Estimates, from a fitted model

Columns: ML-estimated energy gap [electronvolts]; ML-estimated temperature of fusion [kelvins]
ZnSe0.96O0.04, 2.5, 1673
As0.2P0.8, 0.28, 891
Cr3O16Si2Zn3, 2.3, 1075
O8Sr2V2Zn, 3.3, 1550
In0.14Ga0.86P, 2.2, 1497
La2O10Si3Sr, 6.8, 1835
La0.97Ce0.03BN2 [P-1], 3.3, 1948
Ca2ZrMnO6, 2.3, 2285
KSn2P1.8Sb1.2, 0.78, 808
CuGa0.34Cr0.66O2, 2.9, 1821
Ce3Pt3Sb4, 0.17, 1776
CeDy3S6, 1.5, 2007
ErGdS3, 2.2, 1836
As2Cl10N3SSb, 2.9, 334
Bi2Br12Cs4Pd, 1.7, 868
CdCu8GeTe7, 0.69, 1042
Co0.46Zn0.54O, 2.8, 1825
Ag2Se4SiZn, 2.4, 1113
Bi0.35Sb1.65Te3, 0.18, 858
Zn0.08Hg0.92Te, 0.14, 904
S3TbV, 0.79, 1744
Mn(PCO)2, 3.0, 828
Ag2Al2Bi2Cl8O3, 2.9, 650
H5C3N4F2, 5.2, 304
AgNi2SbSe4 [I-42m], 0.51, 920
Ca0.5Ba0.5Dy2O4 [Pnma], 5.2, 2386
Gd0.79Sc1.21Se3 [Cmcm], 1.2, 1718
Mo4O11Sc2, 0.77, 1867
I6PbRb4 [R-3c], 3.2, 793
Cd0.86Al0.14Sb0.45Te0.55, 1.0, 1063
Cd3Cl6HfS2, 3.6, 918
Zn6O5Cl1.9Br0.1, 3.7, 1470